Estimates from a network trained on simulations for real and hypothetical materials (not first-principles results).

Crystal	Functional	Remark	Separation energy per unit area [J/m^2]
bilayer Pd2TlSe3	ML-r²SCAN+rVV10	this method failed a lab check	0.53
two-layer TaMnTe₃	ML-r²SCAN+rVV10	this method failed a lab check	0.33
two-layer PbTa₂Te₄	ML-r²SCAN+rVV10	this method failed a lab check	0.37
two-layer NbFeTe₃	ML-r²SCAN+rVV10	this method failed a lab check	0.34
two-layer Nb₂SnS₄	ML-r²SCAN+rVV10	this method failed a lab check	0.38
bilayer CoNiTe4	ML-r²SCAN+rVV10	this method failed a lab check	0.71
two-layer NbTe₂I₂	ML-r²SCAN+rVV10	this method failed a lab check	0.24
two-layer MgTe	ML-r²SCAN+rVV10	this method failed a lab check	0.23
two-layer TaPtTe₅	ML-r²SCAN+rVV10	this method failed a lab check	0.35
two-layer AcOI	ML-r²SCAN+rVV10	this method failed a lab check	0.27
bilayer ZnSeO3(H2O)	ML-r²SCAN+rVV10	this method failed a lab check	0.27
two-layer In₂Te₂S	ML-r²SCAN+rVV10	this method failed a lab check	0.25